# Surrogate-model predictions for materials that may not exist (not calculations)

fergusonite NdNbO4 (010) with a tetragonal Sn (100) overlayer
functional: ML-r2SCAN+rVV10
remark: this method failed a lab check
W_sep: 0.42 J/m^2